# Properties predicted by machine learning

[ML-r²SCAN+U] TaYSr2O6 (C2/m, No. 12) (remark: without LO-TO splitting): top zone-centre optical mode = 819 cm-1
[ML-HSE06 with spin–orbit coupling] Si1−xGex (x = 0.71875)/Si1−xGex (x = 0.09375) heterostructure on a (001) Si0.78125Ge0.21875 substrate (remark: this method failed a lab check): valence band step from Si0.90625Ge0.09375 to Si0.28125Ge0.71875 = 0.60 eV